Estimated by a model fitted to DFT

* wurtzite ZnO [P63mc, hexagonal], Ag–Fe complex (AgZn–FeZn): ML-predicted HSE06 binding energy (positive if they attract) (Ag_Zn(-1) + Fe_Zn(+1) → Ag_Zn–Fe_Zn(0)) 0.66 eV
* bixbyite In2O3 [Ia-3, cubic], I–Zr complex (IO–ZrIn): ML-estimated HSE06 binding energy (positive if they attract) (I_O(+1) + Zr_In(+1) → I_O–Zr_In(+2)) -0.42 eV